Surrogate-model predictions

ML-predicted r2SCAN meta-GGA run on polar orthorhombic hafnium oxide, Fe_i diffusion, doubly positive finished: migration barrier = 2.58 eV